Surrogate-model predictions

4H-SiC (P63mc), Fe on C's site next to Hf on Si's site / ML-estimated DFT-HSE06 / association energy (positive means attraction) for EF at midgap: 0.44 eV
ferroelectric orthorhombic HfO2, Li–Cu defect pair (Li(Hf)–Cu(i)) / estimated DFT-HSE06 / association energy (positive means attraction) for (Li(Hf)-Cu(i))⁴⁻ from Li(Hf)³⁻ + Cu(i)⁻: 0.35 eV
α-GaN, Nb–S defect pair (Nb(Ga)–S(N)) / ML-predicted DFT-HSE06 / association energy (positive means attraction) for (Nb(Ga)-S(N))²⁺ from Nb(Ga)⁺ + S(N)⁺: -0.42 eV
diamond cubic Si (Fd-3m), Pd on Si's site next to S on Si's site / ML-estimated DFT-HSE06 / association energy (positive means attraction) for (Pd(Si)-S(Si))⁰ from Pd(Si)⁻ + S(Si)⁺: 1.72 eV
α-Al2O3 (R-3c), F–Te defect pair (F(O)–Te(O)) / estimated DFT-HSE06 / association energy (positive means attraction) for EF at the CBM: 1.39 eV
baddeleyite (ZrO2), C–O defect pair (C(Zr)–O(i)) / surrogate DFT-HSE06 / association energy (positive means attraction) for (C(Zr)-O(i))⁰ from C(Zr)⁰ + O(i)⁰: 0.8 eV
monoclinic ordered Hf0.5Zr0.5O2 (Pc), Ti–Li defect pair (Ti(Zr)–Li(i)), ordered arrangement of the alloy atoms / ML-estimated DFT-HSE06 / association energy (positive means attraction) for (Ti(Zr)-Li(i))⁺ from Ti(Zr)⁰ + Li(i)⁺: 0.31 eV